# A fitted model's guesses for materials that may not exist (not calculations)

R-3c Al2O3(0001) on P4/nmm NdOCl(001) was studied in ML-r2SCAN+rVV10, where its shortest interatomic distance across the interface equals 2.41 Å.